Estimates, from a fitted model

Table. ML-estimated compression modulus [GPa].
NdIrO4, 165
Zr₃Al₂O, 152
In₀.₅₃₉Nb₃Te₃.₉₂Se₀.₀₈, 74
CIO, 10.1
CeTi₂Ga₄, 97
IrCa, 102
Na₁₂Ca₄FeTe₃O₂₀, 84
CuW₃Br₂O₁₅, 43.7
Na₆Pm₂Ru₃O₁₂, 91
Ge(FeSb₃)₄ [No. 204], 91
MgBi₈Te₉S₄, 40.7
IrPbS₃, 73
LaAl0.23Ni4.77, 138
Ca1.01Sn0.909Pt0.101Fe0.01Si0.98O5, 125
Y₆HoCoCu₆O₁₈, 139
YbGaO₃, 192